Task: estimate the ML-DFT (r2SCAN) result for Ag7 Mg1 O28 P8 [C2].
Answer: estimated band gap 0.41 eV

Q: What does ML-r2SCAN with HSE06 band edges give for the BP(001)/Ti interface (remark: this method failed a lab check)?
A: The Schottky barrier Φ$_{n}$ is 0.79 eV.

Task: estimate the ML model of a dielectric-dependent hybrid + spin-orbit coupling result for a β-Al$_{x}$In$_{1-x}$GaO$_{3}$ (x = 0.5)/β-(In$_{x}$Ga$_{1-x}$)$_{2}$O$_{3}$ (x = 0.25) heterostructure, (010) orientation, at the in-plane lattice constant of β-Al$_{0.5}$Ga$_{1.5}$O$_{3}$ (remark: this method failed a lab check).
Answer: VBM of β-Al$_{0.5}$In$_{0.5}$GaO$_{3}$ relative to β-In$_{0.5}$Ga$_{1.5}$O$_{3}$ 0.18 eV

Q: What does ML-r2SCAN+rVV10 give for Cd(10$\bar{1}$0)/α-In$_{2}$Se$_{3}$ monolayer (octahedral In down)?
A: The unrelaxed W$_{sep}$ is 0.52 J/m2.

Task: estimate the ML-r2SCAN+rVV10 with HSE06 band edges result for Tl(0001) on Li2O(110) (antifluorite structure).
Answer: Schottky barrier Φ$_{n}$ 3.53 eV

Task: estimate the ML-r2SCAN+rVV10 result for BeHfTe [P4/nmm].
Answer: plasma frequency ω$_{p}$ 3.33 eV

Q: What does an ML model of a dielectric-dependent hybrid + spin-orbit coupling give for a β-AlIn$_{x}$Ga$_{1-x}$O$_{3}$ (x = 0.25)/β-Al$_{0.75}$In$_{0.5}$Ga$_{0.75}$O$_{3}$ heterostructure, ($\bar{2}$01) orientation, at the in-plane lattice constant of β-Al$_{0.5}$In$_{0.25}$Ga$_{1.25}$O$_{3}$ (remark: this method failed a lab check)?
A: The VBM of β-AlIn$_{0.25}$Ga$_{0.75}$O$_{3}$ relative to β-Al$_{0.75}$In$_{0.5}$Ga$_{0.75}$O$_{3}$ is -0.34 eV.

Task: estimate the ML-DFT (r2SCAN) result for Cr6 Hf2 Pd12 Ti15 Y1 [Pmm2].
Answer: room-temperature resistivity 74 μΩ·cm